Rough figures, taken from calculations and perturbed at random

1. zincblende SiC, carbon–phosphorus complex (CSi–PSi): approximate HSE06 hybrid DFT Eb (Fermi level at the valence band maximum, energy released on pairing) 0.14 eV